These calculated values have been blurred a little, so none is exact

Compound & Space group & System & Theory & Position of the +2/+1 level above the VBM [eV] \\
\hline
monoclinic HfO2 & P21/c & V_O vacancy beside La in place of one Hf atom & approximate HSE06 & 0.15 \\